Predictions of a model fitted to DFT (not calculations):

ML-r²SCAN gives YPd2Si [P4/mmm] a r.m.s. Fermi speed of 5.28 ×10⁵ m/s.
ML-r2SCAN+U gives LiNi7O12 [Im-3] a r.m.s. Fermi speed of 3.51 ×10⁵ m/s.
ML-r²SCAN predicts that FeNi9Bi2 [P4/mmm] has a r.m.s. Fermi speed of 2.47 ×10⁵ m/s.
ML-r²SCAN gives Nb2MoCr [Immm] a r.m.s. Fermi speed of 5.42 ×10⁵ m/s.